Task: estimate the ML-r2SCAN+rVV10 result for Si25.7B3.4P2.7La2O66.2 glass (remark: a learned potential made the glass).
Answer: Young's modulus of elasticity 57 GPa

Q: What does ML-r2SCAN give for NbPt9Sn2(110) (space group P4/mmm, #123)?
A: The work function Φ is 4.80 eV.

Task: estimate the ML-r2SCAN+rVV10 result for a dilute Ba solute in P (space group R-3m).
Answer: enthalpy of dissolution of the solute from its elemental form 1.00 eV

Q: What does ML-r2SCAN with hybrid band edges give for a Ta0.7Nd0.3O2.2 gate dielectric on GaN (remark: a learned potential made the glass; this method failed a lab check; 4f levels left out)?
A: The CBO (insulator relative to the semiconductor) is 1.57 eV.

Task: estimate the ML-r2SCAN result for Co3Ni3AsP (space group Pnma, #62).
Answer: predicted band gap Eg 0.00 eV

Task: estimate the ML-r2SCAN result for Ni2FeO4 (space group Imma, #74).
Answer: electron-phonon resistivity at 300 K 44.8 μΩ-cm

Q: What does ML-r2SCAN+rVV10 with HSE06 band edges give for CuAu-type NbIr (101) deposited on trigonal SiO2 (10-10) (remark: this method failed a lab check)?
A: The Ec − EF at the interface is 3.34 eV.

Task: estimate the ML-r2SCAN result for Ca2RhAs2 (space group C2/m).
Answer: formation energy per atom -1.08 eV/atom

Task: estimate the ML-TASK result for Ga5As3Se3 (space group Cm, #8).
Answer: predicted band gap Eg 1.71 eV

Q: What does ML-r2SCAN give for Au5In6(001) (space group C2/m, #12)?
A: The work function Φ is 4.22 eV.

Q: What does ML-RPBE give for SbGaS3(010) (space group Cmc21, #36)?
A: The adsorption energy of COOH calculated with the RPBE functional is 0.94 eV.

Task: estimate the ML-r2SCAN+rVV10 result for the Sn (101)/1L-SnSe junction.
Answer: work of separation without relaxation 0.54 J/m²

Task: estimate the ML-r2SCAN result for Au4GaSc (space group P2/m, #10).
Answer: formation energy per atom -0.46 eV/atom

Q: What does ML-r2SCAN give for Aurivillius-phase Ca2Bi4Ti5O18 (at 300 kelvin)?
A: The monoisotopic lattice thermal conductivity is 1.62 W/m-K.

Q: What does ML-HSE06 give for Y10Si5Se3S2O20 (space group Pbcm, #57)?
A: The electronic dielectric constant is 4.36.

Q: What does ML-r2SCAN+rVV10 give for SrSb2Te4 (space group Cmcm, #63)?
A: The average electron effective mass is 0.171 m_e.

Task: estimate the ML-r2SCAN+rVV10 result for the Tl (0001)/1L-ZrS2 junction.
Answer: work of separation without relaxation 0.64 J/m²

Q: What does ML-r2SCAN give for Ba31Zr12.7O56.3 glass (remark: a learned potential made the glass)?
A: The static relative permittivity is 17.4.

Q: What does ML-r2SCAN with hybrid band edges give for amorphous Y0.7Nd0.3O1.5 on GaN (remark: a learned potential made the glass; this method failed a lab check; 4f levels left out)?
A: The CBO (insulator relative to the semiconductor) is 1.38 eV.

Q: What does ML-r2SCAN+U give for FeTm2AsO8 (space group Cmmm, #65)?
A: The shear modulus of elasticity is 84 GPa.

Q: What does ML-r2SCAN+rVV10 give for a pair of Al_Sb and Sb_Al antisite defects in ordered Al0.5In0.5SbSe3 (space group P4cc, #103) (charge: 0)?
A: The total energy change on exchanging the positions of two nearby atoms is 0.75 eV.

Q: What does ML-r2SCAN+rVV10 give for Cmmm Nb5B6(010) on I4/mcm TlInTe2(110) (remark: this method failed a lab check)?
A: The work of separation W_sep is 1.95 J/m².

Q: What does ML-r2SCAN+rVV10 and HSE06 give for C4H8Cl2NpO3 (space group C2/c, #15)?
A: The static dielectric constant κ is 4.94.

Task: estimate the ML-r2SCAN+rVV10 with HSE06 band edges result for the Br_Se defect in GeAsSe (space group Pnna, #52) (remark: further charges may be stable).
Answer: (0/+1) defect level above the top of the valence band 1.54 eV

Q: What does ML-r2SCAN give for Ni2ZrGe (space group Pnma, #62)?
A: The bulk modulus B is 171 GPa.

Q: What does an ML model of a learned potential give for amorphous As44Ga6S45Se5?
A: The density is 3.45 g/cm3.

Q: What does ML-r2SCAN give for NiGaAlS4 (space group P4122, #91)?
A: The formation energy per atom is -0.91 eV/atom.

Task: estimate the ML-r2SCAN result for NaBaP(10-10) (space group P-62m, #189).
Answer: E_vac − E_VBM 2.39 eV

Q: What does ML-HSE06 + spin-orbit coupling give for the junction between Si0.21875Ge0.75Sn0.03125 and Si1−xSnx (x = 0.0625) on a (001) Si0.25Ge0.75 substrate (remark: this method failed a lab check)?
A: The VBO (first layer relative to the second layer) is 0.43 eV.

Task: estimate the ML-HSE06 + spin-orbit coupling result for InAs0.5625P0.4375/In0.4375Al0.375Ga0.1875As on In0.75Al0.25As(001) (remark: this method failed a lab check).
Answer: CBO (second layer relative to the first layer) 0.30 eV

Q: What does ML-r2SCAN+D3 give for GeSiAsSe glass (atomic ratio Ge:Si:As:Se = 21:21:33:25) (remark: a learned potential made the glass)?
A: The predicted E_gap (excl. tail states) is 1.43 eV.

Q: What does ML-r2SCAN+rVV10 with HSE06 band edges give for SiC (110) [F-43m] on a monoclinic Ba3P14 (010) substrate?
A: The VBO (film relative to the substrate) is -0.18 eV.